Approximate values from a learned model for possibly hypothetical materials

a-Mg19.8Ge9.9W6.9Zn1.5O61.8 by ML-r2SCAN with HSE06's shift (remark: a learned potential made the glass; this method failed a lab check) → predicted Tauc gap 4.53 eV